Surrogate-model predictions

- monoclinic hafnium oxide (#14), F on the O site neighboring As on the Hf site: estimated HSE06 association energy for As(Hf) (q = -3) + F(O) (q = +1) ⇌ (As(Hf)-F(O)) (q = -2) (> 0 is attractive) 1.2 eV
- 4H-SiC (P63mc), Sc on Si's site next to Sn on Si's site: ML-predicted HSE06 association energy for neutral defects (> 0 is attractive) -0.05 eV
- diamond cubic silicon (#227), H at an interstitial site neighboring substitutional P: ML-estimated HSE06 (remark: shallow levels aren't counted) E(2+/0) - E_VBM 0.08 eV
- ordered Hf0.5Zr0.5O2 (#7), vacancy on the O sublattice neighboring Na on the Hf site, ordered alloy: ML-predicted HSE06 association energy for Na(Hf) (q = -1) + V(O) (q = +2) ⇌ (Na(Hf)-V(O)) (q = +1) (> 0 is attractive) 1.46 eV
- α-alumina, Sn on the Al site neighboring La on the Al site: ML-estimated HSE06 association energy for La(Al) (q = +1) + Sn(Al) (q = +1) ⇌ (La(Al)-Sn(Al)) (q = +2) (> 0 is attractive) -0.07 eV